Estimates, from a fitted model

ML-estimated Debye temperature [K]:
I4/m Hg20V4Se = 110
Ti0.5Mn0.5 = 430
Ru2Tl2Sr = 180
InMo6V6 = 400
MnGaCu2 = 300
Sr2CoTe0.05Mo0.95O6 = 410
Sb0.1In0.9Se = 180
TiTaFe = 340
Pd0.6Cd0.4 = 250
Mn0.95Mg0.05Ni1.75Sb = 250
MnCsH3 = 230
Mo5P1.57B1.43 = 480
Ba0.94Li0.06 = 110
NbSrO4 = 400
Al2Mn5Lu = 400
YNi2Sn2 = 270
Ti2Ta = 200
Fe0.11Ni0.89 = 460
RuNiY6 = 210
Fm-3m Sr0.9Ba0.1F2 = 360
MoNiTiBaO6 = 430
Ti2Eu3As4 = 240
Au0.31Pt0.69S2 = 230
I4/mmm Ca2OP2Sr2 = 360
SrC6O10 = 300
NiMn2P = 420
PtFe2 = 290
Sn5Sr = 180
B2GeW5 = 400
Mn2Si4Pd = 500
Ru2Ba = 160
I4/mmm BaRh2Si2 = 300